# Surrogate-model predictions for possibly hypothetical materials (not simulated directly)

ML-DFT-r2SCAN run on MgAl2Se4 (I-4, tetragonal) finished: high-frequency dielectric constant ε∞ (r2SCAN) = 4.92